Estimates for ideal, clean interfaces

Q: What does ML-predicted r2SCAN+rVV10 give for a FePt(001)/LaGa2(0001) junction?
A: The work of separation (WoS) is 3.7 J/m2.

Q: What does ML-predicted r2SCAN+rVV10 give for a Bi(0001)/GaAs(110) junction (remark: this method failed a lab check: work of separation)?
A: The work of separation (WoS) is 0.4 J/m2.

Q: What does ML-predicted r2SCAN+rVV10 give for the Ba(110)–TiAl-terminated Ti3AlC(111) (antiperovskite type) interface (remark: this method has passed no lab check, and failed one on pairs that react)?
A: The interfacial cleavage energy is 1.67 J/m2.

Q: What does ML-predicted r2SCAN+rVV10 give for I4/mmm In(001) on I4/mmm Sr4As2O(001) (remark: this method failed a lab check: work of separation)?
A: The work of separation (WoS) is 0.86 J/m2.

Task: estimate the ML-predicted r2SCAN+rVV10 result for a NaTmS2(10-14)/Rb2Se(110) junction.
Answer: work of separation (WoS) 0.45 J/m2

Q: What does ML-predicted r2SCAN+rVV10 give for a LaZn5(0001)/YIr2(111) junction?
A: The work of separation (WoS) is 3.76 J/m2.

Task: estimate the ML-predicted r2SCAN+rVV10 result for Cmcm HfSi2(001) on P4/mmm MnPt(001).
Answer: work of separation (WoS) 3.45 J/m2

Task: estimate the ML-predicted r2SCAN+rVV10 result for a Hf2Si(101)/VN(100) junction.
Answer: work of separation (WoS) 2.46 J/m2

Q: What does ML-predicted r2SCAN+rVV10 give for Fm-3m Co2FeSi(110) on Pnma CaTiO3(001) (remark: this method failed a lab check: work of separation)?
A: The work of separation (WoS) is 1.73 J/m2.

Q: What does ML-predicted r2SCAN+rVV10 give for Pm-3m SrHg(100) on Fm-3m NaCl(100) (remark: this method failed a lab check: work of separation)?
A: The work of separation (WoS) is 0.5 J/m2.

Task: estimate the ML-predicted r2SCAN+rVV10 result for P-3m1 Co2AlSi2(0001) on P21/m HfSe3(10-1) (remark: this method failed a lab check: work of separation).
Answer: work of separation (WoS) 1.02 J/m2

Task: estimate the ML-predicted r2SCAN+rVV10 result for Cmcm ZrTe5(010) on P63mc PbI2(0001) (remark: this method failed a lab check: work of separation).
Answer: work of separation (WoS) 0.18 J/m2

Task: estimate the ML-predicted r2SCAN+rVV10 result for a WSi2(110)/ScB12(111) junction.
Answer: work of separation (WoS) 4.35 J/m2

Task: estimate the ML-predicted r2SCAN+rVV10 result for Pnma TiB(101) on P63/mmc Zr2InN(0001).
Answer: work of separation (WoS) 4.21 J/m2

Task: estimate the ML-predicted r2SCAN+rVV10 result for Cmcm VB(010) on I41/amd HfSiO4(110) (remark: this method failed a lab check: work of separation).
Answer: work of separation (WoS) 1.97 J/m2

Q: What does ML-predicted r2SCAN+rVV10 give for a RuAl(100)/LiO(10-12) junction (remark: this method failed a lab check: work of separation)?
A: The work of separation (WoS) is 6.34 J/m2.